A fitted model's guesses for possibly hypothetical materials.

ML-r2SCAN+rVV10 run on orthorhombic PtGe2(110)/rhombohedral CuCrO2(1-102) junction (remark: this method failed a lab check) finished: work of separation per unit area = 1.04 J/m2
ML-r2SCAN run on SnGe7Si16S48 in C2, no. 5, temperature: 300 finished: isotopically pure average lattice thermal conductivity at room temperature (r2SCAN, BTE) = 2.75 W/(m K)
ML-r2SCAN+rVV10 run on a-In0.2As0.47Se0.33 (remark: a learned potential made the glass) finished: E = 30.1 GPa
ML-r2SCAN+U run on RbBa2Ni2F11 in I4/mmm finished: effective mass (holes) = 4.4 m_e
ML-r2SCAN run on Tb4In3SnPd8 in P63/mmc finished: K0 = 111 GPa
ML-HSE06 + SOC run on interface of In0.1875Ga0.8125As0.0625Sb0.9375 with In0.8125Al0.1875As0.5Sb0.5, (001) orientation, at the in-plane lattice constant of GaSb (remark: this method failed a lab check) finished: band offset VBM(In0.1875Ga0.8125As0.0625Sb0.9375) − VBM(In0.8125Al0.1875As0.5Sb0.5) = 0.27 eV
ML-r2SCAN+rVV10 with HSE06 band edges run on ordered MgBr0.5Cl1.5 in R-3m, no. 166, oxygen substitutional on chlorine (O_Cl) (remark: further charges may be stable) finished: (0/1+) charge transition level above the VBM = 1.28 eV
ML-HSE06 run on Ag2MnF6 in P-3 finished: optical dielectric constant = 3.26
ML-r2SCAN+rVV10 run on orthorhombic DyCl3(010)/cubic Cu3TaTe4(100) junction (remark: this method failed a lab check) finished: work of separation per unit area = 0.32 J/m2
ML-r2SCAN with hybrid band edges run on amorphous Er2Hf2O7 gate dielectric on single-layer WSe2 (remark: a learned potential made the glass; this method failed a lab check; 4f levels left out) finished: conduction band offset (CBO, Er2Hf2O7 relative to WSe2) = 2.26 eV
ML-r2SCAN+rVV10 run on Ta2FeCoSnSb in Pmn21, no. 31 finished: rigidity modulus = 97 GPa
ML-r2SCAN with HSE06 band edges run on ZnGeP2 in I-42d, no. 122, antisite phosphorus on the zinc sublattice (P_Zn) (remark: further charges may be stable) finished: (1-/0) charge transition level above the VBM = 1.35 eV